Estimates for ideal, clean interfaces

estimated r2SCAN+rVV10 predicts that SrWO₄(112) covered by NiGe(001) (remark: this method failed a lab check: work of separation) has a work of separation of 0.6 J/m². estimated r2SCAN+rVV10 predicts that F-43m GaSb(100) on Pnnm RuAs2(101) has a work of separation of 1.8 J/m². estimated r2SCAN+rVV10 gives P21/m TaSe3(001) on C2/m BaBiO3(111) (remark: this method failed a lab check: work of separation) a work of separation of 0.9 J/m². estimated r2SCAN+rVV10 gives Ag(111) on CaTiO3(001) (orthorhombic perovskite structure) (remark: this method failed a lab check: a work of adhesion's change between two substrates) a work of separation of 0.7 J/m².